Estimated by a model fitted to DFT

Compound, Symmetry, System, Functional, Result
wurtzite AlN, -, B-Sn pair (B_Al–Sn_Al), ML-estimated HSE06, "complex binding energy (neutral defects, energy cost of separating the pair) 0.48 eV"
wurtzite ZnO, P63mc, Li on Zn's site next to Sc on Zn's site, surrogate HSE06, "complex binding energy (Li_Zn^{-} + Sc_Zn^{+} ⇌ (Li_Zn–Sc_Zn)^{0}, energy cost of separating the pair) 0.59 eV"